amorphous SiO2/HfO2 stack with an oxide layer whose cations are 75% aluminum and 25% gallium; ML-DFT (r2SCAN) (remark: a learned potential made the glass; this method failed a lab check; the HfO2 is largely crystalline); ΔVt 0.195 V
amorphous SiO2/HfO2 stack with an oxide layer whose cations are 75% dysprosium and 25% lutetium; ML-DFT (r2SCAN) (remark: a learned potential made the glass; this method failed a lab check; the HfO2 is largely crystalline); ΔVt -0.346 V
amorphous SiO2/HfO2 stack with an oxide layer whose cations are 75% lithium and 25% lanthanum; ML-DFT (r2SCAN) (remark: a learned potential made the glass; this method failed a lab check; the HfO2 is largely crystalline); ΔVt -0.836 V
amorphous SiO2/HfO2 stack with an oxide layer whose cations are 50% dysprosium and 50% neodymium; ML-DFT (r2SCAN) (remark: a learned potential made the glass; this method failed a lab check; the HfO2 is largely crystalline); ΔVt -0.495 V
amorphous SiO2/HfO2 stack with an oxide layer whose cations are 75% beryllium and 25% samarium; ML-DFT (r2SCAN) (remark: a learned potential made the glass; this method failed a lab check; the HfO2 is largely crystalline); ΔVt -0.114 V
amorphous SiO2/HfO2 stack with an oxide layer whose cations are 75% lutetium and 25% sodium; ML-DFT (r2SCAN) (remark: a learned potential made the glass; this method failed a lab check; the HfO2 is largely crystalline); ΔVt -0.691 V
amorphous SiO2/HfO2 with an oxide layer of 50% Ge and 50% B; ML-DFT (r2SCAN) (remark: a learned potential made the glass; this method failed a lab check; the HfO2 is largely crystalline); ΔVt -0.143 V
amorphous SiO2/HfO2 stack with an oxide layer whose cations are 75% germanium and 25% cerium; ML-DFT (r2SCAN) (remark: a learned potential made the glass; this method failed a lab check; the HfO2 is largely crystalline); ΔVt -0.296 V
amorphous SiO2/HfO2 with an oxide layer of 50% W and 50% V; ML-DFT (r2SCAN) (remark: a learned potential made the glass; this method failed a lab check; the HfO2 is largely crystalline); ΔVt -0.221 V
amorphous SiO2/HfO2 stack with an oxide layer whose cations are 50% aluminum and 50% yttrium; ML-DFT (r2SCAN) (remark: a learned potential made the glass; this method failed a lab check; the HfO2 is largely crystalline); ΔVt -0.171 V
amorphous SiO2/HfO2 stack with an oxide layer whose cations are 50% indium and 50% phosphorus; ML-DFT (r2SCAN) (remark: a learned potential made the glass; this method failed a lab check; the HfO2 is largely crystalline); ΔVt -0.257 V
amorphous SiO2/HfO2 stack with an oxide layer whose cations are 50% lanthanum and 50% gallium; ML-DFT (r2SCAN) (remark: a learned potential made the glass; this method failed a lab check; the HfO2 is largely crystalline); ΔVt -0.363 V